Surrogate-model predictions

estimated HSE06 gives a Zr–O defect pair (Zr_C–O_i) in 4H-silicon carbide (space group P6_3mc) a binding energy Eb for neutral pair from neutral constituents (positive if bound) of 1.12 eV.
estimated HSE06 predicts that a Lu–K defect pair (Lu_Hf–K_i) in baddeleyite-type hafnium oxide has a binding energy Eb for Lu_Hf′ + K_i^{•} -> (Lu_Hf-K_i)^{×} (positive if bound) of 0.35 eV.
ML-estimated HSE06 predicts that a Co–Co defect pair (Co_i–Co_i) in silicon has a binding energy Eb for neutral pair from neutral constituents (positive if bound) of 0.52 eV.
ML-predicted HSE06 predicts that Si on O's site next to interstitial Cr in beta-Ga2O3 (space group C2/m) has a binding energy Eb for neutral pair from neutral constituents (positive if bound) of 2.19 eV.